Neural-network predictions for real and hypothetical materials (not first-principles results)

Task: estimate the ML-r2SCAN+U result for ZrTeO5 (space group P2_1/c).
Answer: bulk modulus 144 GPa

Q: What does ML-PBEsol give for strontium gold indium germanide (SrAuIn2Ge) (space group I4mm)?
A: The bulk modulus is 62 GPa.

Task: estimate the ML-r²SCAN result for intermetallic Cu5Au2 (space group C2/m).
Answer: bulk modulus 158 GPa

Task: estimate the ML-r2SCAN+rVV10 result for Sc4Cu6Sn2Se6S3 (space group P1).
Answer: bulk modulus 72 GPa